amorphous As56Sb25S19 was studied in ML-r2SCAN (remark: a learned potential made the glass), where its static relative permittivity equals 23.4.
Within ML-r2SCAN, Fe64Co16Nb9B11 glass (at.%) (remark: a learned potential made the glass; the modulus is about 15% above a fully relaxed glass's) is found to have a Young's modulus E of 156 GPa.
The (100) face of silver platinum selenide AgPt3Se4 (P42/m, tetragonal) was studied in ML-r2SCAN, where its work function φ equals 5.25 eV.
Within ML-r2SCAN+rVV10 with HSE06 band edges, Al3Sc(111) on SrO(001) (rock salt structure) is found to have a Schottky barrier to the conduction band of 1.35 eV.
Within ML-r2SCAN+rVV10, the (221) face of Os2TaGa intermetallic (Fm-3m, cubic) is found to have a surface energy per unit area of 3.43 J/m^2.
Within ML-r2SCAN+rVV10, Tl3PaSb3S8 (Pnna) is found to have a plasma energy ħω_p of 1.09 eV.
Within ML-r2SCAN, Sc2Co3SnTe10 (R-3m) is found to have a ΔE_f of -0.50 eV per atom.
the (010) GeAs3 surface (Cmcm, orthorhombic) was studied in ML-r2SCAN+D4, where its surface energy per unit area equals 0.17 J/m^2.
Within ML-HSE06, the (112) AgGaSSe surface (P4mm, tetragonal) (from the bulk band edges) is found to have an ionization potential of 6.10 eV.
Pm-3m MgPd(100) on Pm-3m RbAu(110) was studied in ML-r2SCAN+rVV10 with HSE06 band edges (remark: this method failed a lab check), where its Schottky barrier to the conduction band equals -0.07 eV.
Within ML-r2SCAN and r2SCAN+rVV10, Sc2GeS5 (P-1, triclinic) is found to have an electronic dielectric constant of 6.50.
Within ML-r2SCAN, the (111) face of ScIr3 intermetallic (Pm-3m, cubic) is found to have a work function φ of 4.49 eV.
NaLiWSe4 (Pa-3) was studied in ML-DD-r2SCANH with spin-orbit coupling, where its predicted energy band gap equals 2.81 eV.
Within ML-r2SCAN with hybrid band edges, amorphous Ti0.6Ta0.4O1.89N0.21 on InGaAs2 (remark: a learned potential made the glass; this method failed a lab check) is found to have a conduction band offset (Ti0.6Ta0.4O1.89N0.21 minus InGaAs2) of 1.49 eV.
The (100) face of copper phosphide CuP10 (P-1, triclinic) (from the bulk band edges) was studied in ML-HSE06, where its ionization potential equals 5.43 eV.
Within ML-r2SCAN, the Hf_Mg–Mg_Hf double antisite in MgHfZr4 intermetallic (P21/m, monoclinic) (charge: 0) is found to have an antisite pair formation energy (nearby sites) of 0.19 eV.
Within ML-r2SCAN+rVV10, a rubidium chloride (100)/barium magnesium niobate (01-11) stack (remark: this method failed a lab check) is found to have a work of separation of 0.83 J/m^2.
InGaTe (I41md) was studied in ML-HSE06, where its predicted energy band gap equals 0.14 eV.
Within ML-r2SCAN+rVV10, the cesium potassium cadmium phosphide CsK2CdP3 (Fmmm, orthorhombic) is found to have a hole mass of 1.04 m_e.
Within ML-HSE06, Zr2NbAs6 (C2/m) is found to have a predicted energy band gap of 0.00 eV.
FrCdCl3 (P1) was studied in ML-r2SCAN and r2SCAN+rVV10, where its electronic dielectric constant equals 3.05.
Within ML-r2SCAN, AlCr7Si7Sn8Pt (P4bm, tetragonal) is found to have a ΔE_f of -0.01 eV per atom.
Within ML-r2SCAN with HSE06 band edges, ScRh on 6H-SiC(000-1) (remark: this method failed a lab check) is found to have a Schottky barrier to the conduction band of 1.58 eV.
the calcium beryllium antimonide CaBe2Sb2 (P-3m1, trigonal) (at 300 K) was studied in ML-r2SCAN, where its isotopically pure lattice thermal conductivity equals 18.8 W/m-K.